Surrogate-model predictions for materials that may not exist (not calculations):

When Be3MnSe4 in P-6, #174 is calculated with ML-r2SCAN+rVV10 and HSE06, the static permittivity is 8.

When Ba3GdInTe6 in P-1 is calculated with ML-r2SCAN+rVV10 and HSE06, the static permittivity is 15.

When NpHg4WO8 in C2/c, #15 is calculated with ML-r2SCAN+D4, the static permittivity is 15.

We ran ML-DFT (r2SCAN) on Hg2MnTe3 in Imm2, #44 and found that its static permittivity is 17.

When HgCu(SeO3)2 in C2/c, #15 is calculated with ML-r2SCAN and HSE06, the static permittivity is 8.

We ran ML-DFT (r2SCAN) on Mg4MoN4 in P42/nmc, #137 and found that its static permittivity is 17.

When CaSb4O11 in P6322, #182 is calculated with ML-r2SCANh, the static permittivity is 10.

When Ba4CrO7 in P21 is calculated with ML-r2SCAN and HSE06, the static permittivity is 16.

When KMgF3 in Pm-3m, #221 is calculated with ML-DFT (r2SCAN), the static permittivity is 6.3.

When PtRhF6 in C2, #5 is calculated with ML-DFT (r2SCAN), the static permittivity is 7.

When Sb4SiS8 in F-43m, #216 is calculated with ML-r2SCAN and r2SCAN+rVV10, the static permittivity is 28.

We ran ML-DFT (r2SCAN) on InGaWO6 in P321 and found that its static permittivity is 24.

We ran ML-DFT (r2SCAN) on Zn2MoO4(SeO3) in P21, #4 and found that its static permittivity is 8.

We ran ML-r2SCAN+U and HSE06 on La2Ti8In9Fe3O37 in P-1, #2 and found that its static permittivity is 44.

When TlCaF5 in C2/c, #15 is calculated with ML-r2SCAN and r2SCAN+rVV10, the static permittivity is 9.

We ran ML-HSEsol on Cd2GeO4 in Pnma and found that its static permittivity is 9.